Values estimated by a neural network for known or invented materials (not simulated directly):

BaCd₃F₁₂Rb₂ (R3̄m) by ML-DFT-r2SCAN => plasma frequency ωp 0.91 eV
Ni₅Pt₂Zn (Fmmm) by ML-DFT-r2SCAN => plasma frequency ωp 5.09 eV